Machine-learning estimates for known or invented materials

Formula; Symmetry; Theory; Remark; Current spin polarisation P [%]
Sr5Cu2Zn; I4/mcm; ML-DFT (r2SCAN); -; -6
Y6Fe2Ir; R-3m; ML-DFT (r2SCAN); -; 16
MoCrSi; P-62m; ML-DFT (r2SCAN); -; -14
GaCr2Mn; F-43m, no. 216; ML-DFT (r2SCAN); -; 30
CrAlBi2; Pmn21, no. 31; ML-DFT (r2SCAN); -; 3
Al3Fe2Ni; P4/mmm, no. 123; ML-DFT (r2SCAN); -; 20
Zn2Ni4IrRu; Pm, no. 6; ML-DFT (r2SCAN); -; 28
VMnAu; Pnma; ML-DFT (r2SCAN); -; 33
Ti2NbMn2; Cmcm; ML-DFT (r2SCAN); -; -7
SrPd2Ir3; P6/mmm, no. 191; ML-DFT (r2SCAN); -; 7
Ba2Mn2FeNi2Ge5; P-4m2, no. 115; ML-DFT (r2SCAN); -; 34
ErMnSi; Pnma, no. 62; ML-DFT (r2SCAN); 4f moments left out; 7
YCuCo2; I4/mmm, no. 139; ML-DFT (r2SCAN); -; 42
PuOs2Sn2; I4/mmm, no. 139; ML-DFT (r2SCAN); -; -14
Cu3MnS4; P-43m; ML-DFT (r2SCAN); -; 99
FeAuCu; P21/m, no. 11; ML-DFT (r2SCAN); -; 61